Machine-learning estimates, not calculations

{"formula": "α-quartz silicon dioxide", "case": "substitutional Nb on the Si site neighboring substitutional B on the Si site", "xc": "surrogate HSE06", "E_bind (E_F = E_v + E_g/2, positive = bound) [eV]": 1.52}
{"formula": "monoclinic hafnium dioxide", "case": "substitutional Y on the Hf site neighboring substitutional B on the Hf site", "xc": "surrogate HSE06", "E_bind (B_Hf′ + Y_Hf′ -> (B_Hf–Y_Hf)′′, positive = bound) [eV]": 0.28}